compound; symmetry; method; effective mass of electrons [m0]
Zn10B4Sb6O31; Ima2; ML-HSE06 with spin-orbit coupling where it matters, over all directions; 0.37
Cs2NaInP2; Ibam; ML-r2SCAN+rVV10; 0.34